Within ML-r2SCAN+SOC, SrCaZn6O8 (P3) is found to have a r2SCAN-calculated gap including spin-orbit effects of 1.84 eV.
Within ML-r2SCAN, Co2NiCu3 (P4/mmm) is found to have an interband ε_2 at 1 eV of 36.0.